CaSb on amorphous Al2O3 with 2 O/nm² between them by ML-r2SCAN (remark: a learned potential made the glass) => work per unit area to separate the interface without relaxation 2.21 J m⁻²
amorphous Hf₀.₀₇Ge₀.₂₆Si₀.₀₈Te₀.₅₉ by ML-r2SCAN with HSE06's shift (remark: a learned potential made the glass; this method failed a lab check) => predicted Eg (Tauc) 0.72 eV
crystalline CrN electrode on amorphous HfO₂, with 2 O/nm² at the interface by ML-r2SCAN (remark: a learned potential made the glass) => work per unit area to separate the interface without relaxation 3.07 J m⁻²
Si0.8125Ge0.1875/Si on Ge(001) by ML-HSE06 with spin–orbit coupling (remark: this method failed a lab check) => conduction band discontinuity ΔEc (positive if higher in the second layer) -0.14 eV
interface of β-AlₓIn₁₋ₓGaO₃ (x = 0.75) with β-Al₁.₂₅In₀.₂₅Ga₀.₅O₃ on β-AlGaO₃(2̄01) by an ML model of a dielectric-dependent hybrid with spin–orbit coupling (remark: this method failed a lab check) => conduction band discontinuity ΔEc (positive if higher in the second layer) 0.27 eV
amorphous Al52Ta24Y24 oxide by ML-r2SCAN+rVV10 (remark: a learned potential made the glass) => mass density (ρ) 5.29 g/cc
tetragonal CuInCo₂P₄ [I4̄2m] by ML-HSE06+D3 (remark: without LO-TO splitting) => highest phonon wavenumber at q = 0 (without LO–TO splitting) 426 cm⁻¹
cubic BiIrTe [P2₁3], (211) face by ML-r2SCAN+rVV10 => surface energy 1.25 J m⁻²
Fm-3m CaF2(111) on Ia-3 Sc2O3(100) by ML-r2SCAN+rVV10 with HSE06 band edges => valence band discontinuity ΔEv (positive if higher in the film) -2.83 eV
Ca2Ni2LaGe3 [Cm] by ML-r2SCAN => K0 66 GPa
Ag2InBO4 [I-4] by ML-HSE06 => predicted Eg 1.34 eV
monoclinic Rb₂Pb₂PdBr₈ [C2/m] by ML-r2SCAN+rVV10 (remark: without LO-TO splitting) => highest phonon wavenumber at q = 0 (without LO–TO splitting) 224 cm⁻¹
monoclinic FeReO₄ [P2/c] by ML-r2SCAN => shear modulus 70 GPa
triclinic Na₃Pa₄Cr₄AgO₂₄ [P1̄] by ML-r2SCAN => effective mass of electrons 13.0 m0
Ta2GaSi10Ni2Au [Amm2] by ML-r2SCAN => predicted Eg 0.00 eV
CdGeI4 [C2/m] by ML-r2SCAN+rVV10 => predicted Eg 2.14 eV
tetragonal V₃Zn₄InN₂ [I4̄m2], neutral N vacancy, under nitrogen-rich conditions by ML-r2SCAN => defect formation enthalpy ΔHf 3.28 eV
LiAsSe2 [Pm], Ge on Se's site by an ML model of the study of a defect (r2SCAN, against HSE06's band edges, with one trapped carrier's self-interaction removed) (remark: further charges may be stable) => defect formation energy at mid-gap under the most favorable growth conditions 1.79 eV
SrMnSi2O6 [P1] by ML-r2SCAN+U and HSE06 => static k value 9.2
amorphous Ta₀.₃₆Ti₀.₃₃Ge₀.₂₅Zr₀.₀₆O₂.₁₈ by ML-r2SCAN with HSE06's shift (remark: a learned potential made the glass; this method failed a lab check) => predicted Eg (Tauc) 4.43 eV
cubic Hf₂CP [Fd3̄m] by ML-r2SCAN => predicted Eg 0.00 eV
amorphous Au₀.₆₆Zr₀.₁₈Hf₀.₁₆ by ML-r2SCAN (remark: a learned potential made the glass) => energy of formation -0.50 eV per atom
amorphous Al₀.₄₃Si₀.₃₁Ti₀.₂B₀.₀₆O₁.₇₅₅ by ML-r2SCAN with HSE06's shift (remark: a learned potential made the glass; this method failed a lab check) => predicted Eg (Tauc) 4.47 eV
tetragonal AgCd₂GaS₄ [I4̄2m], Ag on the Cd site, under the most favorable growth conditions for the defect by ML-r2SCAN with HSE06 band edges (remark: further charges may be stable) => formation energy for EF in the middle of the band gap 0.33 eV
amorphous Mg₀.₃₃Te₀.₄₈S₀.₁₉ by ML-r2SCAN (remark: a learned potential made the glass) => εs 16.5
tetragonal RbNaSe [P4/nmm], (112) face by ML-r2SCAN => valence band maximum below the vacuum level 3.56 eV
interface of In₀.₅Ga₀.₅As₀.₉₃₇₅Sb₀.₀₆₂₅ with In₀.₂₅Al₀.₇₅P₀.₄₃₇₅Sb₀.₅₆₂₅ on GaSb(110) by ML-HSE06 with spin–orbit coupling (remark: this method failed a lab check) => valence band discontinuity ΔEv (positive if higher in the first layer) 0.11 eV
Gd₃Si₅/c-BN(001) stack by ML-r2SCAN => interface energy 3.13 J m⁻²
monoclinic Ra₂Y₂O₅ [C2/m] by ML-r2SCAN => ε_inf 3.95
orthorhombic Zn₂BPS₂ [Cmc2₁], temperature: 300 by ML-r2SCAN => direction-averaged phonon thermal conductivity of the isotopically pure crystal at 300 K from the Boltzmann transport equation with r2SCAN 19.8 W/m-K
orthorhombic Nb₅AlC₂ [Immm], (001) face by ML-r2SCAN => WF 4.27 eV
cubic HfPtCuAl [F4̄3m] by ML-r2SCAN => K0 177 GPa